{"compound": "SnTiF6", "space_group": "No. 1", "method": "ML-r2SCAN and HSE06", "static dielectric constant": 19.4}
{"compound": "glassy Si0.9Sc0.1O1.347N0.402", "method": "ML-r2SCAN", "remark": "a learned potential made the glass", "estimated band gap including tail states [eV]": 3.41}
{"compound": "Sn4Ru3Fe", "space_group": "No. 229", "method": "ML-PBEsol", "bulk resistivity at room temperature [uOhm cm]": 15.2}
{"compound": "SnIn2S(110)", "space_group": "No. 122", "method": "ML-r2SCAN", "ionization energy [eV]": 4.79}
{"compound": "glassy Cr18Se22S60", "method": "ML-HSE06", "remark": "a learned potential made the glass", "estimated E_g excluding tail states [eV]": 2.27}
{"compound": "glassy Ga20Ge29Te51", "method": "ML-r2SCAN", "remark": "a learned potential made the glass", "static relative permittivity ε_r": 21.1}
{"compound": "Zr13B8C3", "space_group": "R-3m", "method": "ML-r2SCAN", "shear modulus [GPa]": 109}
{"compound": "MgCaSr2B4O10", "space_group": "No. 33", "method": "ML-r2SCANh", "E_f [eV per atom]": -3.04}
{"compound": "calcium fluorobromide (CaBrF)", "space_group": "No. 166", "method": "ML-r2SCAN+rVV10", "E_f [eV per atom]": -3.29}
{"compound": "Sn11H16N2O4Se", "space_group": "No. 4", "method": "ML-HSE06", "estimated band gap E_g [eV]": 2.28}
{"compound": "In3AuY", "space_group": "No. 107", "method": "ML-r2SCAN", "plasma energy ħω_p [eV]": 3.83}
{"compound": "Cd10Cu5P6O24", "space_group": "P-4", "method": "ML-r2SCAN+U", "compression modulus [GPa]": 87}